Surrogate-model predictions

{"compound": "monoclinic hafnium oxide", "space_group": "P2_1/c, #14", "system": "K_i-Al_Hf pair", "method": "ML-predicted DFT-HSE06", "pairing energy for Fermi level in the middle of the gap (energy released on pairing) [eV]": 1.06}
{"compound": "HfSiO4", "space_group": "I41/amd", "system": "B on Si's site next to P on O's site", "method": "ML-DFT-HSE06", "pairing energy for Fermi level at the valence band maximum (energy released on pairing) [eV]": 3.45}
{"compound": "2H-molybdenum disulfide", "space_group": "P6_3/mmc, #194", "system": "Fe_i-Cl_S pair", "method": "estimated DFT-HSE06", "pairing energy for Cl_S^{0} + Fe_i^{0} -> (Cl_S-Fe_i)^{0} (energy released on pairing) [eV]": 0.35}
{"compound": "HfZrO4", "space_group": "Pc", "system": "Ga on Zr's site next to interstitial F, an ordered alloy", "method": "ML-estimated DFT-HSE06", "pairing energy for Ga_Zr^{3-} + F_i^{-} -> (Ga_Zr-F_i)^{4-} (energy released on pairing) [eV]": 0.2}